Estimated by a model fitted to DFT

crystal	functional	remark	work of separation [J/m^2]
Im-3m Nb(100) on Fm-3m TaN(100)	surrogate r²SCAN+rVV10	-	2.8
I4/mcm W5Si3(110) on P-6m2 ZrTe(10-11)	surrogate r²SCAN+rVV10	-	2.9
AgMg(110) on a Ti5Si3(10−10) substrate	surrogate r²SCAN+rVV10	this method has passed no lab check, and failed one on pairs that react	2.2
trigonal NiTe2(0001) on body-centered cubic W(111)	surrogate r²SCAN+rVV10	-	2.5
cubic TiW(111) [bcc (111)] on trigonal SrMg2As2(0001)	surrogate r²SCAN+rVV10	this method failed a lab check: work of separation	2.7
P-Ti3AlC(111) on tetragonal FeNi(001)	surrogate r²SCAN+rVV10	-	4.7
tetragonal Nb3Si2(100) on cubic RuSi(100)	surrogate r²SCAN+rVV10	this method failed a lab check: work of separation	4.3
pyrite-type PdAs2(110) on orthorhombic Zr3AlN(001)	surrogate r²SCAN+rVV10	-	3
tetragonal ZnGeAs2(110) on tetragonal CdZnTe2(100) [zincblende (110)]	surrogate r²SCAN+rVV10	-	0.5
Fm-3m Cs2PtCl6(110) on F-43m GaAs(110)	surrogate r²SCAN+rVV10	-	0.3
hexagonal LiPd(0001) on B2 SmRh(110)	surrogate r²SCAN+rVV10	-	2.9
tetragonal W2B(101) on orthorhombic Ru2Si(100)	surrogate r²SCAN+rVV10	-	6.1